Formula  Symmetry  Functional  Effective mass (holes) [m₀]
CaPbAlNbO6  #146  ML-r2SCAN meta-GGA  1.45